Nb5Ga3Ag9Pd3O19 (Pm) by ML-DFT-r2SCAN => formation energy -1.7 eV per atom
Pd (111)–1L Bi2Te3 interface by ML-r2SCAN+rVV10 with HSE06 band edges (remark: this method failed a lab check) => electron barrier -0.4 eV
AcBiPb4I2Cl2F10 (P212121) by ML-DFT-HSE06 => electronic permittivity 3.9
Ca2VIrO6 (P2_1/c), (10-2) surface, from the bulk band edges by ML-DFT-HSE06 => ionization energy 4.9 eV
junction between β-Al0.75In0.5Ga0.75O3 and β-Al1.25In0.25Ga0.5O3, (010) orientation, at the in-plane lattice constant of β-Al0.25Ga1.75O3 by an ML model of a dielectric-dependent hybrid + SOC (remark: this method failed a lab check) => electron barrier from the first layer into the second 0.8 eV
K4BaGe3O9 (C2) by ML-DFT-r2SCAN => formation energy -2.1 eV per atom
melt-quenched amorphous S55In30Se15 by ML-r2SCAN+rVV10 (remark: a learned potential made the glass) => Young's modulus 32 GPa
ZnTiSnO4 (P4_122) by ML-r2SCAN+U => estimated band gap 1.6 eV
film of orthorhombic AlTaO4 (010) on orthorhombic Sr2PdO3 (001) by ML-r2SCAN+rVV10 (remark: this method failed a lab check) => work of separation 1.5 J/m²
Na2PbI6 (P-31m) by ML-r2SCAN+rVV10 => hole mass 1.6 m_e
La5Ir2O12 (Cmmm) by ML-DFT-r2SCAN => electron effective mass 11 electron masses
melt-quenched amorphous La2O3-CaO (molar ratio 53.8:46.2) by ML-r2SCAN+rVV10 (remark: a learned potential made the glass) => Young's modulus 71 GPa